Neural-network predictions for possibly hypothetical materials (not first-principles results).

We ran ML-HSE06 on a vacant Si site (VSi) in Si3ZrO8 (P-1) (remark: further charges may be stable) and found that its transition level above valence band (+1/0) is 1.57 eV.